Properties predicted by machine learning for possibly hypothetical materials (not calculations).

* N4CrB4 [Ama2]: ML-r2SCAN meta-GGA interband contribution to ε$_{2}$ at 5 eV 3.6
* Sc$_{8}$Mn$_{4}$Mo$_{4}$Se$_{3}$O$_{21}$ [P2$_{1}$/c]: ML-r2SCAN+U stiffness matrix element C$_{44}$ 41 GPa
* tetragonal strontium peroxide (001)/rhombohedral rhodium trifluoride (01$\bar{1}$2) stack: ML-r2SCAN+rVV10 interface dipole potential step ΔV -3.0 eV
* Mg$_{2}$ZrON$_{2}$ [P$\bar{3}$m1]: ML-HSE06 hybrid DFT estimated minimum direct energy gap 3.3 eV
* V3Ni4Rh [P1]: ML-r2SCAN meta-GGA mean-field transition temperature T$_{MF}$ 124 K
* Na$_{3}$LiEu$_{4}$Zr$_{4}$O$_{16}$ [P$\bar{1}$]: ML-r2SCAN meta-GGA electron mass parallel to the c-axis 24 m_0
* Pd$_{2}$Mg$_{5}$ [C2/m]: ML-r2SCAN meta-GGA stiffness matrix element C$_{13}$ 42 GPa
* Pt$_{8}$Ga$_{2}$Mn [I$\bar{4}$2m]: ML-r2SCAN meta-GGA Pugh ratio (K/G) 3.3